Within ML-DFT-r2SCAN, a neutral Vac_Te center in TlAgHg2Te4 in Cm, #8 (Te-rich growth conditions) is found to have an energy of formation of 1.01 eV. A neutral Vac_Ba center in BaZnGe in P6_3/mmc, #194 (Ba-rich growth conditions) was studied in ML-DFT-r2SCAN, where its energy of formation equals 3.15 eV. Within ML-DFT-r2SCAN, a neutral Bi vacancy in Bi2Ru2O7 in Fd-3m (Bi-rich) is found to have an energy of formation of 2.33 eV. A neutral Vac_Po center in Ag2NiPo2 in C2/c, #15 (Po-rich growth conditions) was studied in ML-DFT-HSE06, where its energy of formation equals 1.38 eV. A neutral O vacancy in Lu2MgSnO6 in P21/c (O-rich) was studied in ML-DFT-r2SCAN, where its energy of formation equals 5.11 eV. Within ML-DFT-r2SCAN, a neutral Ca vacancy in CaSiN2 in Cmce (Ca-rich) is found to have an energy of formation of 6.14 eV. A neutral Vac_S center in Na2LaYS4 in P2/m, #10 (S-rich growth conditions) was studied in ML-DFT-r2SCAN, where its energy of formation equals 5.03 eV. Within ML-DFT-r2SCAN, a neutral Bi vacancy in BiTi8Ag7 in Cmmm (Bi-rich) is found to have an energy of formation of 2.51 eV. Within ML-DFT-r2SCAN, a neutral Vac_Sc center in Sc8MgAg2 in C2/m, #12 (Sc-rich growth conditions) is found to have an energy of formation of 1.45 eV. A neutral Vac_O center in Ca3Hf2O7 in Cmc2_1, #36 (O-rich growth conditions) was studied in ML-DFT-r2SCAN, where its energy of formation equals 6.99 eV. Within ML-r²SCAN+U, a neutral O vacancy in Ba2YScO5 in Cmc21 (O-rich) is found to have an energy of formation of 6.53 eV. A neutral Vac_Ni center in NiIr in Pmmn, #59 (Ni-rich growth conditions) was studied in ML-DFT-r2SCAN, where its energy of formation equals 1.46 eV. Within ML-DFT-r2SCAN, a neutral Vac_Y center in Y5Hf5Ir4 in P2/c, #13 (Y-rich growth conditions) is found to have an energy of formation of 2.48 eV. A neutral Vac_Ga center in CoGa2TiO6 in C2/c, #15 (Ga-rich growth conditions) was studied in ML-r²SCAN+U, where its energy of formation equals 6.51 eV. A neutral Se vacancy in Ba4Bi2Se in I-42d (Se-rich) was studied in ML-r²SCAN+rVV10, where its energy of formation equals 4.89 eV. A neutral Vac_O center in MgTeO4 in Pnc2, #30 (O-rich growth conditions) was studied in ML-DFT-r2SCAN, where its energy of formation equals 2.39 eV. Within ML-r²SCAN+U, a neutral O vacancy in ZnHf(TlO3)2 in C2/c (O-rich) is found to have an energy of formation of 1.73 eV. A neutral Vac_Ga center in SrNd2Ga2O7 in P2_1/c, #14 (Ga-rich growth conditions) was studied in ML-DFT-r2SCAN, where its energy of formation equals 7.64 eV. Within ML-r²SCAN+rVV10, a neutral Se vacancy in CrMn2TeSe in Pnma (Se-rich) is found to have an energy of formation of 3.47 eV. Within ML-DFT-r2SCAN, a neutral Ag vacancy in Ag3Si3Ge2N6 in I-43m (Ag-rich) is found to have an energy of formation of -0.04 eV. Within ML-DFT-r2SCAN, a neutral Vac_S center in Hf2SN in P6_3/mmc, #194 (S-rich growth conditions) is found to have an energy of formation of 3.66 eV. Within ML-DFT-r2SCAN, a neutral Vac_Zr center in Zr3Ti2Mn3 in C2, #5 (Zr-rich growth conditions) is found to have an energy of formation of 2.81 eV. Within ML-DFT-r2SCAN, a neutral Vac_O center in C19H14N4OS in P-1, #2 (O-rich growth conditions) is found to have an energy of formation of 2.94 eV. A neutral Vac_O center in BiAs7O19 in P-6c2, #188 (O-rich growth conditions) was studied in ML-DFT-r2SCAN, where its energy of formation equals 2.06 eV.